Estimates, from a fitted model

Columns: ML-estimated resistivity [μΩ cm]; ML-estimated ΔH_f [eV/atom]; ML-estimated thermal conductivity k [W/m·K]
NbFe2Rh3 is 32.3 -0.32 28
Ca3Ge13Rh4 is 138 -0.49 7.3
PrCo4As12 is 191 -0.40 3.7
CaAs2 is 91 -0.77 2.0
HfPd1.96Ir0.04In is 99 -0.74 9
Ru2Rh2O7 is 76 -1.04 17
GdVSnRh2 is 128 -0.71 3.8
Tb0.3Pr0.7Ni0.74Bi1.9 is 96 -0.67 9
FePtSb is 100 -0.31 11
Sr3Rh4Sb13 is 152 -0.56 4.2
MnCo3Si4 [Pmm2] is 201 -0.45 6.2
Ce3Ni1.69Sn4.9Ge2.1 is 63 -0.69 13
HfPt2As2Ge is 215 -0.70 2.1
AuNi4Y is 37.0 -0.37 23
BaAl9Ni2 is 19.1 -0.38 41
Sr8Ga12.06Si10Ge23.94 is 101 -0.28 9
ErCr2Si2C is 122 -0.48 8
TiIr2 is 41.4 -0.64 22
ZrPb is 74 -0.45 13
Ge12Pt is 63 -0.06 14
Ni3Cl [Pmmn] is 29.0 -0.31 29
LuCd0.8Ge0.2Au is 46.2 -0.70 17
PrPd4As2 is 110 -0.79 7.7
PrBe13 is 22.1 -0.15 43
LaRu2CN is 98 -0.56 7.5
CuNiS2 is 157 -0.40 7.4
ScNiP is 143 -1.26 6.8
EuAl9Pd2 is 32.5 -0.49 25
Fe2W3C is 114 -0.02 10
CoRuSb is 49.4 -0.11 21
TbHf2Nb3 is 65 -0.04 14
LuSiIn is 39.0 -0.53 21